# Output of a DFT surrogate for known or invented materials

Within ML-DFT (r2SCAN), Mg₃Ag₂Sn₃Se₇ (C2) is found to have a hole effective mass of 0.5 m₀.
BaZn2N2 (I4/mcm) was studied in ML-HSE06 with spin-orbit coupling where it matters, averaged at 300 K, over all directions, where its direction-averaged hole mass from HSE06 equals 1.0 m₀.
Within ML-DFT (r2SCAN), P2Te4O13 (P21/c) is found to have a hole effective mass of 3 m₀.
NaOH (P2₁/m) was studied in ML-r2SCAN+rVV10, where its hole effective mass equals 3.0 m₀.
Within ML-r2SCAN+rVV10, Bi₂₃MoSe₃₀S₆ (Cm) is found to have a hole effective mass of 4 m₀.
LaYS2F2 (P63mc) was studied in ML-r2SCAN+rVV10, where its hole effective mass equals 1.2 m₀.
Within ML-r2SCAN+rVV10, without spin-orbit coupling, averaged at 300 K, over all directions, RbNaBi2Ti2O8 (P21) is found to have a mean hole effective mass m_h* of 5 m₀.
Within ML-r2SCAN+rVV10, Na2Al2Sb3Te10H3 (Pnma) is found to have a hole effective mass of 0.8 m₀.
Within ML-r2SCAN+rVV10, Mg2ReF8 (P-1) is found to have a hole effective mass of 20 m₀.
Within ML-r2SCAN+U, BaAlCo₄O₇ (Pna2₁) is found to have a hole effective mass of 12 m₀.
Within ML-DFT (r2SCAN), Sr₃SnTa₂O₉ (P-3m1) is found to have a hole effective mass of 0.7 m₀.
MgScGaS4 (Imma) was studied in ML-HSE06 with spin-orbit coupling where it matters, averaged at 300 K, over all directions, where its direction-averaged hole mass from HSE06 equals 0.9 m₀.
Within ML-r2SCAN+U, Sr₃MnInO₆ (C2/c) is found to have a hole effective mass of 7 m₀.
Rb₂LiAlP₂ (Ibam) was studied in ML-r2SCAN+rVV10, where its hole effective mass equals 1.2 m₀.
Within ML-DFT (r2SCAN), KNaCdH₄ (P2₁/m) is found to have a hole effective mass of 1.7 m₀.
Within ML-DFT (r2SCAN), Bi₆Cr₂O₁₅ (Ccc2) is found to have a hole effective mass of 10 m₀.
Within ML-DFT (r2SCAN), CsAl₃P₆O₂₀ (C222₁) is found to have a hole effective mass of 8 m₀.
C₁₃H₁₆N₂O₅ (P-1) was studied in ML-r2SCAN+rVV10, where its hole effective mass equals 10 m₀.
Within ML-DFT (r2SCAN), YLa₂O₄Br (P4/mmm) is found to have a hole effective mass of 1.8 m₀.
K₃LiP₂O₇ (Pban) was studied in ML-DFT (r2SCAN), where its hole effective mass equals 10 m₀.
Tc₃(SeO₃)₄ (P-1) was studied in ML-r2SCAN+U+rVV10, where its hole effective mass equals 7 m₀.
Within ML-r2SCAN+rVV10, averaged at 300 K, AlTl₂CoF₁₂ (R-3) is found to have a mean hole effective mass m_h* of 12 m₀.
Within ML-DFT (r2SCAN), MoSiN₃H (R3m) is found to have a hole effective mass of 0.9 m₀.
Within ML-DFT (r2SCAN), C18H12 (C2/c) is found to have a hole effective mass of 3.2 m₀.
K₂YScO₄ (R-3m) was studied in ML-DFT (r2SCAN), where its hole effective mass equals 2.2 m₀.
Within ML-DFT (r2SCAN), Cs₂K₂WF₁₀ (P321) is found to have a hole effective mass of 39 m₀.
Lu₂MoO₄(TeO₃)₂ (P2₁/c) was studied in ML-r2SCAN+rVV10, where its hole effective mass equals 4 m₀.
K₂SrCaCl₆ (Fm-3m) was studied in ML-r2SCAN+rVV10, where its hole effective mass equals 2.5 m₀.
TlSrBr2Cl (Cmcm) was studied in ML-r2SCAN+rVV10, where its hole effective mass equals 1.9 m₀.
Ba3Ag3GaTe6 (Cmc21) was studied in ML-r2SCAN+rVV10, where its hole effective mass equals 0.6 m₀.
Within ML-r2SCAN, without spin-orbit coupling, averaged at 300 K, ZnP₂ (P4₁2₁2) is found to have a mean hole effective mass m_h* of 0.7 m₀.
C7H4ZnN4S3 (P21/c) was studied in ML-r2SCAN+rVV10, where its hole effective mass equals 6 m₀.